Machine-learning estimates, not calculations

ML-predicted HSE06 predicts that the barium-selenium pair (BaGe–SeO) in hexagonal GeO₂ has a binding energy of the complex ((Ba_Ge-Se_O)⁰ from Ba_Ge⁰ + Se_O⁰, isolated defects minus complex) of 2.79 eV.
ML-predicted HSE06 gives the rhenium-silicon pair (Re_Si–Siᵢ) in c-Si a binding energy of the complex (neutral defects, isolated defects minus complex) of 2.49 eV.
ML-estimated HSE06 predicts that the aluminum-phosphorus pair (AlHf–PHf) in m-HfO₂ has a binding energy of the complex (EF at the CBM, isolated defects minus complex) of -0.09 eV.
surrogate HSE06 gives Ba on Zr's site next to F on O's site in monoclinic ZrO2 (P21/c) a binding energy of the complex ((Ba_Zr-F_O)⁻¹ from Ba_Zr⁻² + F_O⁺¹, isolated defects minus complex) of 0.9 eV.
ML-predicted HSE06 predicts that the aluminum-gallium pair (AlSi–GaSi) in β-Si₃N₄ has a binding energy of the complex ((Al_Si-Ga_Si)⁰ from Al_Si⁰ + Ga_Si⁰, isolated defects minus complex) of 0.31 eV.
ML-predicted HSE06 predicts that the aluminum-manganese pair (Al_Sn–Mnᵢ) in cassiterite (SnO₂) has a binding energy of the complex (EF at the VBM, isolated defects minus complex) of 1.25 eV.
ML-predicted HSE06 predicts that the niobium-carbon pair (Nb_Ga–Cᵢ) in cubic GaAs has a binding energy of the complex (neutral defects, isolated defects minus complex) of 0.87 eV.
ML-predicted HSE06 gives the germanium-tantalum pair (GeAl–TaAl) in sapphire (Al₂O₃) a binding energy of the complex (neutral defects, isolated defects minus complex) of 2.03 eV.